Values estimated by a neural network for real and hypothetical materials (not simulated directly):

Formula	Functional	Energy per unit area to separate the interface into unrelaxed slabs [J/m2]
WSSe monolayer (Se side down)/Ta(110)	ML-r2SCAN+rVV10	1.4